1. Na9GdGe4S12 in C2: ML-r2SCAN shifted to the HSE06 gap refractive index at 589 nm 2.19
2. La2MgNbCuO7 in I4cm: ML-r2SCAN shifted to the HSE06 gap refractive index at 589 nm 2.19
3. trigonal CoGeIO6 in P-31c: ML-r2SCAN+U shifted to the HSE06 gap refractive index at 589 nm 2.11
4. triclinic FrKRa2SnGe2O9 in P-1: ML-r2SCAN shifted to the HSE06 gap refractive index at 589 nm 1.80
5. tetragonal K2ZnF5 in P4/mmm: ML-r2SCAN shifted to the HSE06 gap refractive index at 589 nm 1.66
6. monoclinic C14F16Se14Mg in P21/m: ML-r2SCAN+rVV10 shifted to the HSE06 gap refractive index at 589 nm 2.09
7. orthorhombic Mg2TiZrO6 in Ima2: ML-r2SCAN shifted to the HSE06 gap refractive index at 589 nm 2.03
8. cubic SrMgTcH6 in F-43m: ML-r2SCAN shifted to the HSE06 gap refractive index at 589 nm 2.19
9. orthorhombic Ba3Al2F12 in Pnnm: ML-r2SCAN shifted to the HSE06 gap refractive index at 589 nm 1.50
10. triclinic Fr14CdPd7Pb7Cl42F2 in P1: ML-r2SCAN shifted to the HSE06 gap refractive index at 589 nm 2.04
11. orthorhombic Mg5Bi6As4S8O12 in Cmce: ML-r2SCAN shifted to the HSE06 gap refractive index at 589 nm 2.71
12. tetragonal SrCdF4 in I41/a: ML-r2SCAN shifted to the HSE06 gap refractive index at 589 nm 1.52
13. monoclinic YSeF in C2/m: ML-r2SCAN+rVV10 shifted to the HSE06 gap refractive index at 589 nm 2.30
14. Cs6CuPS4 in Pmc21: ML-r2SCAN shifted to the HSE06 gap refractive index at 589 nm 2.16
15. monoclinic Pu8UCo2Ge2O22 in Cc: ML-r2SCAN+U shifted to the HSE06 gap refractive index at 589 nm 2.39
16. MnAlSi2 in P42/mnm: ML-r2SCAN shifted to the HSE06 gap refractive index at 589 nm 5.13
17. CaAl12O19 in P63mc: ML-r2SCAN shifted to the HSE06 gap refractive index at 589 nm 1.74
18. Mn3ZrO8 in C2/c: ML-r2SCAN+U shifted to the HSE06 gap refractive index at 589 nm 2.60
19. Na2UO4 in Pbam: ML-r2SCAN shifted to the HSE06 gap refractive index at 589 nm 1.93
20. HgCd2Br6 in C2/m: ML-r2SCAN+U+rVV10 shifted to the HSE06 gap refractive index at 589 nm 2.13
21. tetragonal BaLi28Te3As8 in P4/mbm: ML-r2SCAN shifted to the HSE06 gap refractive index at 589 nm 2.85
22. LiSrGa2AlN4 in P42/m: ML-r2SCAN+rVV10 shifted to the HSE06 gap refractive index at 589 nm 2.26
23. monoclinic Ag5AuF6 in C2/m: ML-r2SCAN shifted to the HSE06 gap refractive index at 589 nm 2.21
24. triclinic Ba7U2TePt2O17 in P-1: ML-r2SCAN+U shifted to the HSE06 gap refractive index at 589 nm 2.20